compound  symmetry  method  predicted band gap [eV]
strontium calcium sulfide (SrCaS2)  P4/mmm  ML-hybrid DFT (HSE06)  3.45
NaBr2F6  P-421c  ML-hybrid DFT (HSE06)  0.46
Ba2Mg2O5  Ama2  ML-hybrid DFT (HSE06)  3.89
indium silver neptunium chloride (InAgNpCl6)  P-31c  ML-hybrid DFT (HSE06)  2.14
Ca9As2Te6  Cmcm  ML-hybrid DFT (HSE06)  1.71
AgIn2AsTe2  Cm  ML-hybrid DFT (HSE06)  0.48
magnesium tantalum niobium oxide (MgTa2Nb4O16)  Amm2  ML-GW (G0W0 from r²SCAN)  3.63
C10H10V  P21/c  ML-hybrid DFT (HSE06)  3.52
lanthanum indium antimonide (LaInSb)  P-62m  ML-hybrid DFT (HSE06)  0.00
BaMg2(BO3)2  P-1  ML-hybrid DFT (HSE06)  5.78
Bi6NbO8Cl7  P21/m  ML-DD-r²SCANH with spin-orbit coupling  3.32
(H3O)4RhThF12  P-1  ML-hybrid DFT (HSE06)  4.17
manganese niobium oxide (MnNb2O6)  C2/m  ML-hybrid DFT (HSE06)  3.44
lanthanum tantalum oxide (LaTa7O19)  C2/m  ML-hybrid DFT (HSE06)  4.01
cesium rhodium uranium sulfide (CsRhUS3)  Cmcm  ML-hybrid DFT (HSE06)  0.04
CuAl4  I4/mmm  ML-hybrid DFT (HSE06)  0.00
sodium beryllium selenide (Na2BeSe2)  Ibam  ML-hybrid DFT (HSE06)  3.78
ZrRhPdNi intermetallic  I4/mmm  ML-hybrid DFT (HSE06)  0.00
lanthanum silver magnesium selenide (LaAgMgSe3)  P21/m  ML-hybrid DFT (HSE06)  1.61
aluminum tin tantalum oxide (AlSnTaO6)  P312  ML-hybrid DFT (HSE06)  4.53
strontium beryllium arsenide (SrBe2As2)  Pnma  ML-evGW0  1.57
Ba10Nb4YCu15O35  Pmmm  ML-hybrid DFT (HSE06)  0.00
Sc3Sb3Te2P2Se2  C2/m  ML-hybrid DFT (HSE06)  0.05
Na3AlSe3  P21/c  ML-HSE06+D3  3.53